Surrogate-model predictions

I-42m NiSi3P4(100) on I41/a CaZnF4(001) by ML-estimated r²SCAN+rVV10 -> work of interfacial separation 0.43 J m-2